formula & symmetry & case & functional & remark & result \\
\hline
Rb$_{2}$AgAs & Cmcm & As antisite on the Ag site, under the most favorable growth conditions for the defect & ML-r2SCAN+rVV10 with HSE06 band edges & further charges may be stable & defect formation enthalpy with the Fermi energy at midgap 0.70 eV \\
GaN (0001) with a PtPb$_{4}$ overlayer & - & - & ML-r2SCAN with HSE06 band edges & this method failed a lab check & n-type Schottky barrier 0.81 eV \\
KHg$_{2}$AlSe$_{4}$ & I222 & - & ML-r2SCAN and r2SCAN+rVV10 & - & static dielectric constant ε$_{0}$ 13.0 \\
CoMnV$_{4}$O$_{12}$ & P1 & - & ML-r2SCAN+U & - & m$_{h}$* 10.1 m₀ \\
La$_{2}$Co$_{2}$Sn & I4$_{1}$/a & - & ML-r2SCAN & - & plasma energy 1.74 eV \\
In0.9375Ga0.0625As0.9375P0.0625/In0.3125Ga0.6875As0.625Sb0.375 on GaSb(001) & - & - & ML-HSE06 + spin-orbit coupling & this method failed a lab check & E$_{v}$(In$_{0.9375}$Ga$_{0.0625}$As$_{0.9375}$P$_{0.0625}$) - E$_{v}$(In$_{0.3125}$Ga$_{0.6875}$As$_{0.625}$Sb$_{0.375}$) -0.38 eV \\
InAlAs$_{2}$ (110) with a TaV$_{2}$ overlayer & - & - & ML-r2SCAN & - & interfacial energy 0.44 J/m2 \\
interface of Ca$_{0.5}$Pb$_{0.5}$Zr$_{0.5}$Hf$_{0.5}$O$_{3}$ with SrZr$_{x}$Ge$_{1-x}$O$_{3}$ (x = 0.5), (001) orientation, at the in-plane lattice constant of LaYO$_{3}$ & - & - & an ML model of a dielectric-dependent hybrid + spin-orbit coupling & this method failed a lab check & E$_{v}$(Ca$_{0.5}$Pb$_{0.5}$Zr$_{0.5}$Hf$_{0.5}$O$_{3}$) - E$_{v}$(SrZr$_{0.5}$Ge$_{0.5}$O$_{3}$) 1.08 eV \\
Zr (0001)/Ta$_{2}$Si (101) (CuAl2 type) & - & - & ML-r2SCAN+rVV10 & this method failed a lab check & separation work 4.22 J/m2 \\
a-Ag$_{8}$Ge$_{25}$Sb$_{11}$Te$_{56}$ & - & - & ML-r2SCAN+rVV10 & a learned potential made the glass & density 5.89 g cm⁻³ \\
MoIrPtO$_{5}$ & Cm & - & ML-r2SCAN+rVV10 & - & heat of formation -1.24 eV/atom \\
interface of PbHf$_{x}$Ge$_{1-x}$O$_{3}$ (x = 0.5) with K$_{0.5}$Na$_{0.5}$Ta$_{0.5}$Nb$_{0.5}$O$_{3}$, (001) orientation, at the in-plane lattice constant of SrSnO$_{3}$ & - & - & an ML model of a dielectric-dependent hybrid + spin-orbit coupling & this method failed a lab check & E$_{v}$(PbHf$_{0.5}$Ge$_{0.5}$O$_{3}$) - E$_{v}$(K$_{0.5}$Na$_{0.5}$Ta$_{0.5}$Nb$_{0.5}$O$_{3}$) 0.68 eV \\
FrPaTe$_{3}$(211) surface & Pm-3m & - & ML-r2SCAN+rVV10 & - & E$_{surf}$ 0.46 J/m2 \\
Sr$_{2}$La$_{3}$Sn$_{4}$ & P2$_{1}$/c & - & ML-r2SCAN & - & estimated electronic band gap 0.00 eV \\
K$_{2}$Ag$_{2}$GeSe$_{4}$ & Fddd & Ag diffusion via vacancies, ion charge: 1, path: the easiest & ML-HSE06 on a learned potential's paths & - & migration energy ΔE$_{m}$ 0.66 eV \\
GaInP$_{2}$ & I-42d & H in an interstitial position & an ML model of the study of a defect (r2SCAN, against HSE06's band edges) & further charges may be stable & E$_{f}$(defect) at E$_{F}$ = (E$_{V}$ + E$_{C}$)/2 for the most favorable chemical potentials 1.90 eV \\